Estimated by a model fitted to DFT

Crystal	Theory	Remark	Result
cubic Ir(111)/rhombohedral YOF(0001)	ML-r2SCAN+rVV10	this method failed a lab check: work of separation	work of separation per unit area 0.5 J m⁻²
P63/mmc Ti2GaC(0001) on Pnma SrZnO2(100)	ML-r2SCAN+rVV10	this method failed a lab check: work of separation	work of separation per unit area 2.56 J m⁻²
tetragonal Mo2B(101)/face-centered cubic Rh(111)	ML-r2SCAN+rVV10	-	work of separation per unit area 5.17 J m⁻²
orthorhombic LaBO3(101)/NaCl-type TbN(100)	ML-r2SCAN+rVV10	-	work of separation per unit area 1.17 J m⁻²
tetragonal MoO2(100)/triclinic In4Sn3O12(001)	ML-r2SCAN+rVV10	this method failed a lab check: work of separation	work of separation per unit area 1.88 J m⁻²
Cd(0001) bonded to cubic perovskite-structured KTaO3(110)	ML-r2SCAN+rVV10	this method failed a lab check: a work of adhesion's change between two substrates	interface separation energy 0.54 J m⁻²
tetragonal Cu2HgSiTe4(001)/B1 LiH(100)	ML-r2SCAN+rVV10	-	work of separation per unit area 0.52 J m⁻²
cubic TiN(100)/anti-ThCr2Si2-type La2BiO2(101)	ML-r2SCAN+rVV10	-	work of separation per unit area 0.78 J m⁻²
I4/mmm SnF4(001) on P4mm BaTiO3(100)	ML-r2SCAN+rVV10	-	work of separation per unit area 0.66 J m⁻²
tetragonal CoPt(001)/tetragonal Zr3Te(100)	ML-r2SCAN+rVV10	-	work of separation per unit area 3.86 J m⁻²
tetragonal TeO2(101)/trirutile ZnSb2O6(100)	ML-r2SCAN+rVV10	-	work of separation per unit area 0.93 J m⁻²
Im-3m Mo(110) on P21/c La2Si2O7(011)	ML-r2SCAN+rVV10	this method failed a lab check: work of separation	work of separation per unit area 0.99 J m⁻²
tetragonal FeNi(001)/tetragonal PdHg(110)	ML-r2SCAN+rVV10	-	work of separation per unit area 2.9 J m⁻²
bcc Cs(100)/cubic LaRu2(100)	ML-r2SCAN+rVV10	-	work of separation per unit area 0.9 J m⁻²
ζ-Fe2N-type W2C(010)/3C-Ag(111)	ML-r2SCAN+rVV10	-	work of separation per unit area 2.87 J m⁻²
tetragonal InBi(001)/hexagonal YCu5(10-10)	ML-r2SCAN+rVV10	-	work of separation per unit area 1.49 J m⁻²
cubic Cu3Au(110)/zircon-type ThSiO4(110)	ML-r2SCAN+rVV10	this method failed a lab check: work of separation	work of separation per unit area 1.16 J m⁻²
face-centered cubic Pd(111)/orthorhombic SrZnO2(001)	ML-r2SCAN+rVV10	this method failed a lab check: work of separation	work of separation per unit area 1.64 J m⁻²
Fm-3m Pd(111) on I-43d Y2C3(110)	ML-r2SCAN+rVV10	-	work of separation per unit area 3.36 J m⁻²
tetragonal Y2BiO2(001)/cubic CdF2(110)	ML-r2SCAN+rVV10	this method failed a lab check: work of separation	work of separation per unit area 2.58 J m⁻²
I4/m Nb4N5(100) on I4/m Ti5Se4(110)	ML-r2SCAN+rVV10	-	work of separation per unit area 1.69 J m⁻²
Cu3Au-type VIr3(110)/hexagonal LaGa2(0001)	ML-r2SCAN+rVV10	-	work of separation per unit area 4.01 J m⁻²
P63/mcm Hf5Si3(10-10) on Pnma CaTiO3(100)	ML-r2SCAN+rVV10	this method failed a lab check: work of separation	work of separation per unit area 2.67 J m⁻²
P6/mmm ThNi2(10-10) on F-43m InP(110)	ML-r2SCAN+rVV10	this method failed a lab check: work of separation	work of separation per unit area 3.1 J m⁻²